Surrogate-model predictions

* silicon, nearest-neighbor Pt<sub>Si</sub>–Ge<sub>Si</sub> pair: ML-HSE06 (remark: shallow levels aren't counted) (2+/+) level relative to the valence band maximum 0.01 eV
* θ-Al2O3 (C2/m), Zr on Al's site next to interstitial Cl: ML-estimated HSE06 (remark: shallow levels aren't counted) (-/2-) level relative to the valence band maximum 6.2 eV
* monoclinic hafnium oxide (#14), nearest-neighbor v<sub>Hf</sub>–v<sub>Hf</sub> pair: surrogate HSE06 (remark: shallow levels aren't counted) (3-/4-) level relative to the valence band maximum 2.26 eV
* orthorhombic disilicon dinitride oxide (#36), nearest-neighbor C<sub>i</sub>–Lu<sub>Si</sub> pair: ML-HSE06 (remark: shallow levels aren't counted) (+/0) level relative to the valence band maximum 1.94 eV
* wurtzite GaN (P63mc), interstitial Be next to interstitial Ni: ML-estimated HSE06 (remark: shallow levels aren't counted) (2+/0) level relative to the valence band maximum 3 eV
* wurtzite ZnO (P63mc), S on O's site next to Ta on Zn's site: ML-predicted HSE06 (remark: shallow levels aren't counted) (3+/2+) level relative to the valence band maximum 1.7 eV
* monoclinic gallium oxide, nearest-neighbor O<sub>i</sub>–P<sub>O</sub> pair: ML-HSE06 (remark: shallow levels aren't counted) (5+/3+) level relative to the valence band maximum 1.26 eV
* monoclinic HZO (#7), nearest-neighbor Cr<sub>i</sub>–v<sub>Zr</sub> pair, an ordered alloy: ML-HSE06 (remark: shallow levels aren't counted) (2+/0) level relative to the valence band maximum 1.69 eV
* α-quartz SiO2 (P3221), O on Si's site next to interstitial C: ML-predicted HSE06 (remark: shallow levels aren't counted) (2+/+) level relative to the valence band maximum 0.68 eV
* germanium, nearest-neighbor Zn<sub>Ge</sub>–Au<sub>Ge</sub> pair: estimated HSE06 (remark: shallow levels aren't counted) (2-/3-) level relative to the valence band maximum 0.72 eV
* diamond (carbon), nearest-neighbor Li<sub>i</sub>–Bi<sub>C</sub> pair: ML-estimated HSE06 (remark: shallow levels aren't counted) acceptor ionization energy (0/-) 4.94 eV
* magnesium oxide, nearest-neighbor Te<sub>O</sub>–Fe<sub>Mg</sub> pair: surrogate HSE06 (remark: shallow levels aren't counted) (3+/2+) level relative to the valence band maximum 0.64 eV
* β-Si3N4 (P63/m), vacancy of Si next to interstitial K: ML-predicted HSE06 (remark: shallow levels aren't counted) (-/2-) level relative to the valence band maximum 2.34 eV
* A-type lanthanum oxide, nearest-neighbor O<sub>La</sub>–Cl<sub>O</sub> pair: estimated HSE06 (remark: shallow levels aren't counted) (4-/5-) level relative to the valence band maximum 5.29 eV
* rutile germanium dioxide (#136), nearest-neighbor v<sub>O</sub>–Sr<sub>Ge</sub> pair: surrogate HSE06 (remark: shallow levels aren't counted) (2+/+) level relative to the valence band maximum 0.57 eV